Estimates for ideal, clean interfaces

formula, functional, remark, work of separation W_sep [J m-2]
Fd-3m ZrMo2(111)/P-6m2 molybdenum monocarbide (10-10), surrogate r2SCAN+rVV10, -, 5.61
Pm-3m YAg(110)/Pmmn ruthenium diboride (100), surrogate r2SCAN+rVV10, -, 3.23
Pm-3m barium stannate (100)/Ibam silicon diselenide (010), surrogate r2SCAN+rVV10, -, 0.37
P-3m1 titanium diselenide (0001)/Fddd titanium disilicide (111), surrogate r2SCAN+rVV10, -, 0.51
Pm-3m Ca3PN(110)/F-43m boron phosphide (100), surrogate r2SCAN+rVV10, -, 1.34
Pm-3m ScPt3(111)/Cm ScAl3N4(010) [wurtzite (11-20)], surrogate r2SCAN+rVV10, this method failed a lab check: work of separation, 2.3
Pnma CaTiO3(100) on Fd-3m Si(110), surrogate r2SCAN+rVV10, -, 1.96
F-43m ScPdSb(110)/P42/mnm magnesium fluoride (100), surrogate r2SCAN+rVV10, -, 0.57
I41/amd calcium chromate (110)/Pna21 magnesium silicon nitride (100), surrogate r2SCAN+rVV10, -, 1.19
Pmmn Ag3Sn(100)/Im-3m chromium(100), surrogate r2SCAN+rVV10, -, 2.41
lithium carbonate (001)–barium(110) interface, surrogate r2SCAN+rVV10, this method failed a lab check: a work of adhesion's change between two substrates, 0.57
P42/mnm TiO2(110) on P-4m2 HgCdTe2(112) [zincblende (110)], surrogate r2SCAN+rVV10, -, 0.48
P63/mmc carbon(0001)/P-3m1 SrMg2N2(0001), surrogate r2SCAN+rVV10, this method failed a lab check: work of separation, 0.55
Mo-terminated strontium molybdate(IV) (001)–silver(001) interface, surrogate r2SCAN+rVV10, "this method has passed no lab check, and failed one on pairs that react", 1.27
Cmc21 SrBi2Ta2O9(100) on Pm-3m TlBr(100), surrogate r2SCAN+rVV10, -, 0.4
P-31m Ta2N(10-10) on Fddd TiGe2(111), surrogate r2SCAN+rVV10, -, 3.12
Pm-3m Ni3Si(110) on Fd-3m ZnAl2S4(100), surrogate r2SCAN+rVV10, this method failed a lab check: work of separation, 1.85
Ga(010) on YSi(010) (CrB structure), surrogate r2SCAN+rVV10, "this method has passed no lab check, and failed one on pairs that react", 1.9
P63/mmc palladium monotelluride (10-10)/Fm-3m lead(100), surrogate r2SCAN+rVV10, -, 0.94
P-6m2 tantalum nitride (11-20)/I4/mmm VNi3(001), surrogate r2SCAN+rVV10, -, 4.39
P63/mmc SrCuAs(10-10)/F-43m indium arsenide (100), surrogate r2SCAN+rVV10, -, 1.23
thorium dioxide (110)–AgMg(110) interface, surrogate r2SCAN+rVV10, this method failed a lab check: a work of adhesion's change between two substrates, 0.97
I4/mmm indium(110)/R3m molybdenum disulfide (0001), surrogate r2SCAN+rVV10, this method failed a lab check: work of separation, 0.39
P-6m2 tungsten carbide (10-10)/R-3m NaRhO2(10-14), surrogate r2SCAN+rVV10, this method failed a lab check: work of separation, 2.14